an ML model of a dielectric-dependent hybrid with spin–orbit coupling predicts that SrZrO3/Ba0.5Sr0.5HfO3, strained to KNbO3 (001) (remark: this method failed a lab check) has a hole barrier from the first layer into the second of -0.1 eV. ML-r2SCAN meta-GGA gives Tm2Pd3Nb (P-3m1) a bulk modulus of 126 GPa. ML-r2SCAN meta-GGA predicts that Fe3ZrSi2(100) surface (P2_1/m, #11) has a work function of 3.9 eV. ML-r²SCAN+rVV10 gives PuNaBr6 (R-3, #148) a hole mass of 5 m_e. ML-r²SCAN+rVV10 gives glassy Al0.51B0.49O1.206N0.196 (remark: a learned potential made the glass) a Young's modulus of 108 GPa. an ML model of the study of adsorption in HSE06+D4 (starting from r²SCAN's structures) gives the (10-12) surface of Y2NbN3 (P63/mmc) an adsorption energy of O by HSE06+D4 of -2.7 eV. ML-r²SCAN+rVV10 gives La3GaSe6 (Cmc21) a bulk modulus of 53 GPa. ML-r2SCAN meta-GGA gives a ScAs/Cd2SeTe(001) Schottky junction an interface energy of 0.1 J/m². ML-HSE06 hybrid DFT gives Sr3Zn2O2N2 (R-3m) a static dielectric constant of 13. ML-r²SCAN+D3 predicts that amorphous Sb22Si13Se65 (remark: a learned potential made the glass) has a formation energy of -0.3 eV/atom. ML-r2SCAN meta-GGA predicts that a (001) slab of arsenopyrite (iron arsenic sulfide) has a surface energy of 1.3 J/m². ML-r²SCAN+rVV10 predicts that Ag5Th4Ba2Fr3Se5S9 (P2_1, #4) has an electron effective mass of 0.8 electron masses. ML-r²SCAN+rVV10 with HSE06 band edges gives orthorhombic GeSe(100) grown on cubic MgSe(100) a valence offset (film less substrate) of 0.6 eV. ML-r2SCAN meta-GGA gives InMg13Te7Se7(01-12) surface (R3, #146) a surface energy of 0.5 J/m². ML-r²SCAN+rVV10 gives the interface between CuZn(110) and PbWO4(001) (remark: this method failed a lab check) a work of separation of 0.5 J/m². ML-r²SCAN+U+rVV10 gives Ca(NH3)2Br2 (C2/m) an electron effective mass of 0.4 electron masses. ML-r²SCAN+U gives ZrPbO4 (P2_1/c, #14) a bulk modulus of 163 GPa. ML-r²SCAN+rVV10 with HSE06 band edges gives orthorhombic Cs2Se3(110) grown on rhombohedral Al2O3(0001) a valence offset (film less substrate) of 2.6 eV. ML-r2SCAN meta-GGA predicts that Mo6WNb2 (C2/m, #12) has a predicted band gap of 0.0 eV. ML-r²SCAN+rVV10 predicts that monolayer WSe2 on TaS2 has a unrelaxed work of separation of 0.4 J/m². ML-r2SCAN meta-GGA predicts that ZnAgBa4 (P4/mmm, #123) has a bulk modulus of 15 GPa. ML-r²SCAN+rVV10 with HSE06 band edges predicts that trigonal MgCl2(0001) grown on orthorhombic RuP2(101) has a valence offset (film less substrate) of -3.9 eV. ML-r2SCAN meta-GGA predicts that a neutral Nd vacancy defect (Vac_Nd) in B2 HgNd (Nd-rich limit) has a formation energy of 1.7 eV. ML-r2SCAN meta-GGA gives a RhSn/diamond(110) Schottky junction an interface energy of 4.4 J/m². ML-r2SCAN meta-GGA gives SiO2/HfO2 (amorphous, oxide dipole layer with Th/Sr = 75/25) (remark: a learned potential made the glass; this method failed a lab check; the HfO2 is largely crystalline) a threshold shift of -0.61 V. ML-HSE06 hybrid DFT predicts that AgYBaSe3(010) surface (Cmcm, #63) (from the bulk band edges) has an ionization energy of 3.2 eV. ML-r2SCAN meta-GGA predicts that crystalline Zr3WN4 on a-Al2O3 (remark: a learned potential made the glass) has a unrelaxed work of separation of 1.2 J/m². ML-r2SCAN meta-GGA gives Ca2MnSi2Ir2Au (Ima2, #46) a shear modulus of 56 GPa. ML-r2SCAN meta-GGA gives LaPdNi2 (Cmcm) a phonon-limited resistivity at 300 K of 32 μΩ cm. ML-r2SCAN meta-GGA predicts that amorphous SiO2/HfO2 with an oxide layer of 75% Li and 25% Nb (remark: a learned potential made the glass; this method failed a lab check; the HfO2 is largely crystalline) has a threshold shift of -0.80 V. ML-r2SCAN meta-GGA predicts that PtRh5Ni6 (Immm, #71) has a shear modulus of 103 GPa. ML-r2SCAN meta-GGA gives SiO2/HfO2 (amorphous, oxide dipole layer with La/U = 50/50) (remark: a learned potential made the glass; this method failed a lab check; the HfO2 is largely crystalline) a threshold shift of -0.33 V.